Machine-learning estimates, not calculations

crystal, case, theory, binding energy at E_F = the valence band's top [eV]
wurtzite AlN, complex of K replacing an Al atom and P at a N site, ML-HSE06, 3.53